Neural-network predictions

With ML-DD-RSH-CAM, we obtain for a N-on-Se substitution (N_Se) in AsGeSe (C2/m, No. 12) (remark: further charges may be stable) a (0/−) CTL below the CBM of 0.72 eV.

Calculations on a Ni-on-Zn substitution (Ni_Zn) in ordered ZnSe₀.₇₅S₀.₂₅ (R3m, No. 160) with ML-HSE (remark: further charges may be stable) yield a (0/−) CTL below the CBM of 0.61 eV.

Calculations on a Co-on-Sn substitution (Co_Sn) in O₁₆Sn₇Zr (P1, No. 1) with ML-r2SCAN with HSE06 band edges (remark: further charges may be stable) yield a (0/−) CTL below the CBM of 1.68 eV.

Calculations on a Be-on-B substitution (Be_B) in B₂S₆Sr₃ (C2/c, No. 15) with ML-r2SCAN with HSE06 band edges (remark: further charges may be stable) yield a (0/−) CTL below the CBM of 2.44 eV.

With ML-HSE, we obtain for a N-on-O substitution (N_O) in Cd₄OS₃ (Pmn2₁, No. 31) (remark: further charges may be stable) a (0/−) CTL below the CBM of 0.79 eV.

With ML-r2SCAN+rVV10 with HSE06 band edges, we obtain for a S vacancy (V_S) in silicon disulfide (SiS₂) (P2₁/c, No. 14) (remark: further charges may be stable) a (0/−) CTL below the CBM of 0.44 eV.

Calculations on Ag on Mn's site in AgMn2GaSe4 (I-42m) with ML-HSE (remark: further charges may be stable) yield a (0/−) CTL below the CBM of 1.45 eV.

Calculations on a N interstitial (Nᵢ) in gallium nitride (GaN) (F4̄3m, No. 216) with ML-HSE (remark: further charges may be stable) yield a (0/−) CTL below the CBM of 0.36 eV.

Calculations on a Mg vacancy (V_Mg) in Mg₂O₇Sr₄ (P2₁/c, No. 14) with ML-r2SCAN with HSE06 band edges (remark: further charges may be stable) yield a (0/−) CTL below the CBM of 3.37 eV.

Calculations on Mn on W's site in Sr3WN4 (Pmn21) with ML-HSE (remark: further charges may be stable) yield a (0/−) CTL below the CBM of 1.50 eV.

With ML-r2SCAN+rVV10 with HSE06 band edges, we obtain for a N-on-S substitution (N_S) in CsS₂Tm (R3̄m, No. 166) (remark: further charges may be stable; 4f levels left out) a (0/−) CTL below the CBM of 2.12 eV.

With ML-r2SCAN with HSE06 band edges, we obtain for Zn vacancy in K2ZnSiTe2S2 (C2) (remark: further charges may be stable) a (0/−) CTL below the CBM of 2.00 eV.

With ML-DD-RSH-CAM, we obtain for an In-on-P substitution (In_P) in gallium phosphide (GaP) (F4̄3m, No. 216) (remark: further charges may be stable) a (0/−) CTL below the CBM of 1.25 eV.

Calculations on a Pd-on-Ga substitution (Pd_Ga) in ordered GaSb₀.₂₅As₀.₇₅ (P4̄3m, No. 215) with ML-HSE (remark: further charges may be stable) yield a (0/−) CTL below the CBM of 0.42 eV.

Calculations on a Mg-on-Ga substitution (Mg_Ga) in ordered Ga₀.₅Al₀.₅Sb (R3m, No. 160) with ML-r2SCAN+rVV10 with HSE06 band edges (remark: further charges may be stable) yield a (0/−) CTL below the CBM of 1.04 eV.

Calculations on a C-on-S substitution (C_S) in RhSSn (P2₁/c, No. 14) with ML-HSE (remark: further charges may be stable) yield a (0/−) CTL below the CBM of 0.28 eV.